Estimates, from a fitted model

Columns: ML-estimated lattice constant c [Å]; ML-estimated enthalpy of formation [eV/atom]; ML-estimated bulk modulus [GPa]; ML-estimated shear modulus [gigapascals]; ML-estimated melting temperature T_m [K]
Ga₃Yb₅ (space group #130) 8.41 -0.50 39.8 20.4 1072
Al₄FeGe₂Y (space group #166) 27.94 -0.46 92 55 1356
GeTe₇Y₂Zn₂ (space group #113) 7.06 -0.90 35.9 18.6 1179
Ge₇Ti₆V₅ (space group #194) 6.27 -0.60 143 91 1877
LuAl8Cu4 (space group I4/mmm) 7.85 -0.29 113 64 1286
KLiMgSe₂ (space group #164) 9.28 -1.49 29.5 16.0 1237
CuGePr (space group #194) 8.19 -0.70 84 44.5 1514
Sb₀.₉₅Au₀.₀₅ (space group #166) 17.59 0.00 46.0 21.3 695
BaCdClP (space group #129) 12.58 -1.44 40.3 22.7 1283
CaCoGe (space group #129) 6.74 -0.48 50.1 37.8 1404
BaRu₀.₆₉Fe₀.₃₁O₃ (space group #194) 15.81 -2.19 123 55 1658
Pr2Si5Ru3 (space group P4/mnc) 5.91 -0.82 149 78 1934
TeO2F2 (space group R-3m) 11.64 -1.44 29.6 24.0 595
HoIrIn (space group P-62m) 4.015 -0.72 119 39.9 1765
Cl₉K₃Y₂ (space group #194) 13.31 -2.50 17.4 8.7 917
Eu2MnSe2S6O (space group P-421m) 7.64 -1.26 38.9 19.2 965